cubic Hf-Nb-Mo compound HfNb4Mo (F-43m, No. 216) / ML-DFT (r2SCAN) / visible light transmission (VLT) through a 10 nm film: 13 %
orthorhombic lanthanum tungsten magnesium boride (La3W2MgB4) (Amm2, No. 38) / ML-DFT (r2SCAN) / visible light transmission (VLT) through a 10 nm film: 25 %
trigonal Ag-Hf-In compound Ag2HfIn9 (P-3m1, No. 164) / ML-DFT (r2SCAN) / visible light transmission (VLT) through a 10 nm film: 14 %
Ag3AcO4 (P-43n) / ML-DFT (r2SCAN) / visible light transmission (VLT) through a 10 nm film: 84 %
monoclinic Y-Mg-Zn compound YMg11Zn (C2/m, No. 12) / ML-DFT (r2SCAN) / visible light transmission (VLT) through a 10 nm film: 18 %
Pt5Al2Ge (Pbam) / ML-DFT (r2SCAN) / visible light transmission (VLT) through a 10 nm film: 20 %
orthorhombic Ti2V3Zn3PdN6 (Pmmm, No. 47) / ML-DFT (r2SCAN) / visible light transmission (VLT) through a 10 nm film: 29 %
monoclinic Rb-Sc-Ni-Bi compound Rb2Sc12Ni8Bi9 (P21/c, No. 14) / ML-DFT (r2SCAN) / visible light transmission (VLT) through a 10 nm film: 29 %
tetragonal mercury tin carbide (HgSn2C2) (P4/mbm, No. 127) / ML-r²SCAN+rVV10 / visible light transmission (VLT) through a 10 nm film: 36 %
hexagonal TaSiGa (P-62m, No. 189) / ML-DFT (r2SCAN) / visible light transmission (VLT) through a 10 nm film: 20 %
Y3Ag3Au2 (P-62m) / ML-DFT (r2SCAN) / visible light transmission (VLT) through a 10 nm film: 36 %
monoclinic Zr4AsSe5 (C2/m, No. 12) / ML-DFT (r2SCAN) / visible light transmission (VLT) through a 10 nm film: 38 %
hexagonal Zr-Rh-Sn compound Zr3Rh2Sn3 (P-62m, No. 189) / ML-DFT (r2SCAN) / visible light transmission (VLT) through a 10 nm film: 21 %
tetragonal Ca-Ta-Pd-Sn compound Ca2Ta3PdSn4 (P-4m2, No. 115) / ML-DFT (r2SCAN) / visible light transmission (VLT) through a 10 nm film: 27 %
Au5In2Al (Cm) / ML-DFT (r2SCAN) / visible light transmission (VLT) through a 10 nm film: 21 %
monoclinic Nb-Zn-Ga compound NbZnGa2 (C2/c, No. 15) / ML-DFT (r2SCAN) / visible light transmission (VLT) through a 10 nm film: 23 %
GaPt3Au2 (Cmmm) / ML-DFT (r2SCAN) / visible light transmission (VLT) through a 10 nm film: 25 %
tetragonal lanthanum lead telluride (La5PbTe4) (I4/mmm, No. 139) / ML-r²SCAN+rVV10 / visible light transmission (VLT) through a 10 nm film: 54 %
Ca2Pd6As3 (P-62m) / ML-DFT (r2SCAN) / visible light transmission (VLT) through a 10 nm film: 25 %
cubic Sr-Ru-Zn compound SrRuZn3 (Pm-3m, No. 221) / ML-DFT (r2SCAN) / visible light transmission (VLT) through a 10 nm film: 47 %
monoclinic Ba-Mg-Ag compound Ba2MgAg2 (C2/m, No. 12) / ML-DFT (r2SCAN) / visible light transmission (VLT) through a 10 nm film: 46 %
orthorhombic Cu-Pd-In compound CuPd3In2 (Cmcm, No. 63) / ML-DFT (r2SCAN) / visible light transmission (VLT) through a 10 nm film: 40 %
tetragonal lanthanum nickel antimonide (LaNiSb2) (I4/mmm, No. 139) / ML-DFT (r2SCAN) / visible light transmission (VLT) through a 10 nm film: 35 %
hexagonal Sc-Pd-Ga compound ScPdGa (P-62m, No. 189) / ML-DFT (r2SCAN) / visible light transmission (VLT) through a 10 nm film: 23 %